Estimated by a model fitted to DFT

Calculations on a Si-for-In substitution complexed with a Cd-for-Zn substitution in InGaZnO4 (P2/m, No. 10) (ordered alloy structure) with estimated HSE (remark: shallow levels aren't counted) yield a (+2/+1) defect level above the top of the valence band of 0.08 eV.

Calculations on interstitial Mn next to interstitial vanadium (V, which isn't a vacancy) in diamond cubic Si (Fd-3m) with surrogate HSE (remark: shallow levels aren't counted) yield a (+2/+1) defect level above the top of the valence band of 0.49 eV.